A fitted model's guesses for known or invented materials (not first-principles results).

Within ML-r²SCAN, a pair of In_Pd and Pd_In antisite defects in LaPdIn4 (#63) (charge: 0) is found to have an antisite pair formation energy (nearby sites) of 1.13 eV.
Bi and N on each other's sites in BiN (F-43m) (charge: 0) was studied in ML-r²SCAN, where its antisite pair formation energy (nearby sites) equals 4.69 eV.
Within ML-r²SCAN, a pair of Ge_Pa and Pa_Ge antisite defects in PaGe2 (#63) (charge: 0) is found to have an antisite pair formation energy (nearby sites) of 3.26 eV.
A pair of Co_Si and Si_Co antisite defects in CoNi7Si8 (#2) (charge: 0) was studied in ML-r²SCAN, where its antisite pair formation energy (nearby sites) equals 1.84 eV.
Within ML-r²SCAN, a pair of Zn_Pd and Pd_Zn antisite defects in DyPdZn (#189) (charge: 0) is found to have an antisite pair formation energy (nearby sites) of 0.76 eV.
A pair of Y_Tc and Tc_Y antisite defects in YTc2P2 (#139) (charge: 0) was studied in ML-r²SCAN, where its antisite pair formation energy (nearby sites) equals 4.63 eV.
Within ML-r²SCAN, H and C on each other's sites in C8H12O3 (P-1) (charge: 0) is found to have an antisite pair formation energy (nearby sites) of 0.76 eV.
A pair of Ta_Sn and Sn_Ta antisite defects in SnTaS2 (#194) (charge: 0) was studied in ML-r²SCAN, where its antisite pair formation energy (nearby sites) equals 6.12 eV.